formula	method	remark	work of separation [J m-2]
Ccce AuSn4(010) on R-3c AlF3(10-11), fit 3	ML-r²SCAN+rVV10	this method failed a lab check	0.30
LiF(100) (Fm-3m)/SrHfO3(100) (Pm-3m)	ML-r²SCAN+rVV10	this method failed a lab check	1.19
Fm-3m ThSe(100) on I41/amd CaCrO4(101)	ML-r²SCAN+rVV10	this method failed a lab check	2.48
Hf(0001) (P63/mmc)/LaBi(100) (Fm-3m)	ML-r²SCAN+rVV10	this method failed a lab check	2.05